Output of a DFT surrogate for known or invented materials:

Zn2BiSb3 [P41]; ML-r2SCAN+rVV10; hole mass 0.38 m_e
Ho3AsO3 [No. 12]; ML-r2SCAN; hole mass 0.39 m_e
SrCa7Mn7TiO24 [No. 160]; ML-r2SCAN+U; hole mass 2.01 m_e
Bi2CoSnO6 [No. 227]; ML-r2SCAN+U; hole mass 5.3 m_e
Ag2HgSnS4 [I-42m]; ML-r2SCAN+rVV10, averaged at 300 K; mean hole mass 0.84 mₑ
PbCu16Zn7Si8S32 [No. 8]; ML-r2SCAN; hole mass 1.71 m_e
BaRa2S3 [Immm]; ML-r2SCAN; hole mass 0.98 m_e
Ba6BiP2I3 [No. 12]; ML-r2SCAN+rVV10; hole mass 2.70 m_e
Cs8H17Br3N3F3 [P-1]; ML-r2SCAN+rVV10; hole mass 10.4 m_e
Si9Ag2P2W3Se26 [No. 1]; ML-r2SCAN+rVV10; hole mass 3.9 m_e
Ra2MgN2 [No. 139]; ML-r2SCAN; hole mass 0.94 m_e
Ca3Cd3Sn2Ge4As12 [No. 15]; ML-r2SCAN+rVV10; hole mass 0.42 m_e
AgInF5 [No. 71]; ML-r2SCAN; hole mass 2.46 m_e
CsTiCrS4 [No. 74]; ML-r2SCAN+U; hole mass 0.86 m_e
sulphur trioxide (SO3) [No. 14]; ML-r2SCAN; hole mass 9.9 m_e
Zn2SnP2Te [No. 160]; ML-r2SCAN+rVV10; hole mass 0.38 m_e
Sr6Sb2O11 [P1]; ML-r2SCAN; hole mass 9.1 m_e
RbTlCo2Cl8 [No. 2]; ML-r2SCAN+U+rVV10; hole mass 6.9 m_e
Sr2OS [No. 194]; ML-r2SCAN+rVV10; hole mass 1.31 m_e
ScSCl [Pmmn]; ML-r2SCAN+rVV10; hole mass 0.71 m_e
Cs2RbGaBi2 [No. 72]; ML-r2SCAN+rVV10; hole mass 0.97 m_e
SnH16C8O2Br2 [No. 2]; ML-r2SCAN+rVV10; hole mass 4.2 m_e
LiAl3Tl2Br12 [P21]; ML-r2SCAN+rVV10; hole mass 6.5 m_e
Ba2V3BiO10 [No. 1]; ML-r2SCAN; hole mass 10.9 m_e